Approximate values from a learned model for materials that may not exist (not first-principles results)

ML-DFT-r2SCAN gives Na<sub>3</sub>AuC<sub>2</sub> (Pnnm, no. 58) a high-frequency dielectric constant ε<sub>∞</sub> (r2SCAN) of 5.71.
an ML model of a dielectric-dependent hybrid with spin–orbit coupling predicts that the β-(Al<sub>0.375</sub>Ga<sub>0.625</sub>)<sub>2</sub>O<sub>3</sub>/β-(In<sub>0.125</sub>Ga<sub>0.875</sub>)<sub>2</sub>O<sub>3</sub> interface, strained to β-Al<sub>0.5</sub>Ga<sub>1.5</sub>O<sub>3</sub> (010) (remark: this method failed a lab check) has a band offset CBM(β-In<sub>0.25</sub>Ga<sub>1.75</sub>O<sub>3</sub>) − CBM(β-Al<sub>0.75</sub>Ga<sub>1.25</sub>O<sub>3</sub>) of -1.07 eV.